Estimates for ideal, clean interfaces

PdSb2(111) on ScB12(111) by ML-estimated r²SCAN+rVV10 → W_sep 2.94 J m-2
I-4 Zr3Te(110) on P63/mmc Sr(10-11) by ML-estimated r²SCAN+rVV10 → W_sep 1.7 J m-2
TiAlN2(001) [rock salt (100)] on Li(110) by ML-estimated r²SCAN+rVV10 → W_sep 1.46 J m-2
Pmmn Ag3Sn(100) on Fm-3m Ag(111) by ML-estimated r²SCAN+rVV10 → W_sep 2.01 J m-2
C2/m NbAs2(20-1) on Cmcm TiSi2(001) by ML-estimated r²SCAN+rVV10 → W_sep 2.53 J m-2
CoAl(110) on B-ended MgB2(10−14) (aluminium diboride structure) by ML-estimated r²SCAN+rVV10 (remark: this method has passed no lab check, and failed one on pairs that react) → W_sep 2.52 J m-2
Nb3Pt(110) on HoTl(110) by ML-estimated r²SCAN+rVV10 → W_sep 3.41 J m-2
P63/mcm Sc5Si3(10-10) on F-43m ZnSe(110) by ML-estimated r²SCAN+rVV10 (remark: this method failed a lab check: work of separation) → W_sep 1.89 J m-2
ZrB2(10-11) on TaB2(10-11) by ML-estimated r²SCAN+rVV10 → W_sep 2.95 J m-2
LaRh2(111) on Be(0001) by ML-estimated r²SCAN+rVV10 → W_sep 2.85 J m-2
HgCdTe2(001) [zincblende (100)] on Ga2Se3(010) by ML-estimated r²SCAN+rVV10 → W_sep 0.31 J m-2
HoMg(100) on RbI(110) by ML-estimated r²SCAN+rVV10 (remark: this method failed a lab check: work of separation) → W_sep 0.46 J m-2
Ti2AlC(0001) on CaF2(110) by ML-estimated r²SCAN+rVV10 (remark: this method failed a lab check: work of separation) → W_sep 0.92 J m-2
NiB(111) on Ba3P14(010) by ML-estimated r²SCAN+rVV10 (remark: this method failed a lab check: work of separation) → W_sep 0.91 J m-2
MnAl(001) on SrMg(100) by ML-estimated r²SCAN+rVV10 → W_sep 2.21 J m-2
P63mc MoN(10-10) on P-3m1 Ti2O(01-11) by ML-estimated r²SCAN+rVV10 → W_sep 4.2 J m-2
VRh3(100) on AlTi4N3(0001) by ML-estimated r²SCAN+rVV10 → W_sep 5.89 J m-2
Pm-3m HoTl(111) on P-4m2 InGaSb2(100) [zincblende (110)] by ML-estimated r²SCAN+rVV10 (remark: this method failed a lab check: work of separation) → W_sep 1.68 J m-2
LiO(10-10) on BiCuS2(001) by ML-estimated r²SCAN+rVV10 → W_sep 0.37 J m-2
ThRh3(110) on AlF3(10-14) by ML-estimated r²SCAN+rVV10 (remark: this method failed a lab check: work of separation) → W_sep 1.16 J m-2
LiC(112) on NdSe2(100) by ML-estimated r²SCAN+rVV10 → W_sep 0.63 J m-2
Zr3AlN(001) on MgAg(100) by ML-estimated r²SCAN+rVV10 → W_sep 2.57 J m-2
LaCd(100) on Ni3N(0001) by ML-estimated r²SCAN+rVV10 → W_sep 4.07 J m-2
Cu2SnS3(010) on Cu3VSe4(110) by ML-estimated r²SCAN+rVV10 → W_sep 0.87 J m-2
NiGe(001) on Cu2HgGeS4(001) by ML-estimated r²SCAN+rVV10 (remark: this method failed a lab check: work of separation) → W_sep 1.03 J m-2
CaO(100) on SrZrN2(10-14) by ML-estimated r²SCAN+rVV10 → W_sep 1.79 J m-2
V5Si3(100) on Be(0001) by ML-estimated r²SCAN+rVV10 → W_sep 3.7 J m-2
I4/mcm W5Si3(100) on Pnnm Pd2B(010) by ML-estimated r²SCAN+rVV10 → W_sep 3.48 J m-2
NaN3(01-12) on BaI2(101) by ML-estimated r²SCAN+rVV10 → W_sep 0.4 J m-2
Pm-3n V3Sn(110) on I4/mmm Pt2Si(112) by ML-estimated r²SCAN+rVV10 → W_sep 4.86 J m-2
I4/mmm TiH2(101) on P4/mmm MnAl(001) by ML-estimated r²SCAN+rVV10 → W_sep 2.9 J m-2
C2/c GdNbO4(010) on R-3m B6O(01-12) by ML-estimated r²SCAN+rVV10 → W_sep 2.73 J m-2